Rough figures, taken from calculations and perturbed at random

Task: estimate the approximate HSE06 result for a Ti-on-Al substitution neighboring a Hf-on-Al substitution in AlN (aluminium nitride).
Answer: charge-state transition level (+2/+1) referenced to the VBM 3.04 eV

Q: What does approximate HSE06 give for interstitial O neighboring a Sn-on-Hf substitution in monoclinic hafnium dioxide [P2_1/c, No. 14]?
A: The charge-state transition level (+1/0) referenced to the VBM is 0.76 eV.

Task: estimate the approximate HSE06 result for C on O's site next to interstitial Cu in α-Al2O3 [R-3c] (remark: C_O–Cu_i(+5) can rearrange into a lower defect; C_O–Cu_i(+5) may not be converged; C_O–Cu_i(+4) may not be converged; the host may rearrange around C_O–Cu_i(+5); a level of C_O–Cu_i may be missing).
Answer: charge-state transition level (+5/+4) referenced to the VBM 1.03 eV

Task: estimate the approximate HSE06 result for interstitial C neighboring a Sc-on-Si substitution in 4H-carborundum.
Answer: charge-state transition level (−1/−2) referenced to the VBM 1.79 eV